Rough figures, taken from calculations and perturbed at random

## hafnium zirconate [Pc, No. 7], La_Hf-Si_Hf complex, ordered alloy phase
approximate HSE06 hybrid DFT results
remark: the host may rearrange around La_Hf–Si_Hf(+1)
E(1+/0) - E_VBM: 1.07 eV

## quartz (silicon dioxide) [P3₂21, No. 154], Mg_Si-N_O complex
approximate HSE06 hybrid DFT results
remark: Mg_Si–N_O can rearrange into a lower defect
complex binding energy (Mg_Si¹⁻ + N_O⁰ -> (Mg_Si–N_O)¹⁻, positive if bound): 1.9 eV

## monoclinic hafnium dioxide, Ca_Hf-Ti_Hf complex
approximate HSE06 hybrid DFT results
remark: the host may rearrange around Ca_Hf–Ti_Hf(+2); the host may rearrange around Ca_Hf(0)
complex binding energy (Ca_Hf⁰ + Ti_Hf¹⁺ + h⁺ -> (Ca_Hf–Ti_Hf)²⁺, positive if bound): 0.73 eV

## zinc-blende GaAs [F-43m], Be on Ga's site next to Si on As's site
approximate HSE06 hybrid DFT results
E(1−/2−) - E_VBM: -0.32 eV

## baddeleyite (zirconium oxide), Sc_Zr-Si_Zr complex
approximate HSE06 hybrid DFT results
complex binding energy (neutral defects, positive if bound): 0.82 eV

## magnesia [Fm-3m, No. 225], N_O-Ti_Mg complex
approximate HSE06 hybrid DFT results
complex binding energy (N_O⁰ + Ti_Mg²⁺ -> (N_O–Ti_Mg)²⁺, positive if bound): 0.06 eV

## 4H-carborundum, diffusion of the S_Si-V_Si complex, q=-2
approximate HSE06 hybrid DFT results
migration energy in the (0 0 1) plane: 5.55 eV

## beta-Si3N4 [P63/m], Si on N's site next to interstitial O
approximate HSE06 hybrid DFT results
remark: Si_N–O_i can rearrange into a lower defect; the host may rearrange around O_i(-2)
complex binding energy (Si_N¹⁻ + Oᵢ²⁻ -> (Si_N–Oᵢ)³⁻, positive if bound): -0.38 eV

## bixbyite indium sesquioxide [Ia-3, No. 206], Fᵢ-Hᵢ complex
approximate HSE06 hybrid DFT results
E(1+/0) - E_VBM: 0.12 eV

## C [Fd-3m], Be on C's site next to Be on C's site
approximate HSE06 hybrid DFT results
complex binding energy (Be_C⁰ + Be_C⁰ -> (Be_C–Be_C)⁰, positive if bound): 3.12 eV

## wurtzite aluminium nitride, Sc_Al-Sc_Al complex
approximate HSE06 hybrid DFT results
complex binding energy (Sc_Al⁰ + Sc_Al⁰ + e⁻ -> (Sc_Al–Sc_Al)¹⁻, positive if bound): 0.25 eV

## wurtzite gallium(III) nitride [P6₃mc, No. 186], C_Ga-P_N complex
approximate HSE06 hybrid DFT results
remark: C_Ga–P_N(+1) can rearrange into a lower defect; C_Ga–P_N can rearrange into a lower defect; at or just beyond a band edge in HSE06
E(1+/0) - E_VBM: 3.69 eV

## theta-aluminium oxide [C2/m, No. 12], point defect V_Al
approximate HSE06 hybrid DFT results
E(0/1−) - E_VBM: 1.55 eV

## C-type scandium(III) oxide, Mg_Sc-V_Sc complex
approximate HSE06 hybrid DFT results
E(0/1−) - E_VBM: 1.35 eV

## hexagonal lanthanum(III) oxide, antimony hopping between interstitial positions, q=+5
approximate HSE06 hybrid DFT results
migration energy in the (0 0 1) plane: 1.35 eV

## wurtzite ZnO [P63mc], In on Zn's site next to Na on Zn's site
approximate HSE06 hybrid DFT results
remark: a level of Na_Zn may be missing
complex binding energy (In_Zn¹⁺ + Na_Zn¹⁻ -> (In_Zn–Na_Zn)⁰, positive if bound): 0.52 eV

## beta-gallia, Si_Ga-Hᵢ complex
approximate HSE06 hybrid DFT results
complex binding energy (Si_Ga¹⁺ + Hᵢ¹⁺ -> (Si_Ga–Hᵢ)²⁺, positive if bound): -0.18 eV

## zinc-blende gallium(III) phosphide, tantalum hopping between interstitial positions, q=+2, unpaired electrons: 3
approximate r2SCAN meta-GGA results
remark: If the spin changes on the way, to 1 unpaired electrons, the barrier in r2SCAN could be as low as 1.89 eV; If the spin changes on the way, to 1 unpaired electrons, the barrier in HSE06 could be as low as 2.06 eV
three-dimensional migration energy: 1.88 eV